These calculated values have been blurred a little, so none is exact

Compound  Symmetry  Case  Method  Remark  Result
bixbyite indium oxide  Ia-3  F_O-Mo_In  approximate HSE06  -  binding energy (positive if they attract) (between neutral defects) -0.66 eV
theta-alumina  -  Hf_Al-Hf_Al  approximate HSE06  -  transition level above valence band (+1/0) 4.97 eV
zinc oxide  -  S_O-V_Zn  approximate HSE06  S_O–v_Zn(+4) can rearrange into a lower defect; S_O–v_Zn(+4) may not be converged; S_O–v_Zn can rearrange into a lower defect  transition level below conduction band (+4/+1) 1.14 eV
2H-molybdenum disulfide  P63/mmc  N_S-V_Mo  approximate HSE06  N_S–v_Mo(-1) can rearrange into a lower defect; the host may rearrange around N_S–v_Mo(-2); N_S–v_Mo can rearrange into a lower defect  transition level above valence band (-1/-2) 0.42 eV